compound	symmetry	functional	compression modulus [GPa]
hexagonal B2O2S	P63/mcm, No. 193	ML-r²SCAN+rVV10	35.6
SnPtF6	P4122	ML-r²SCAN+rVV10	37.7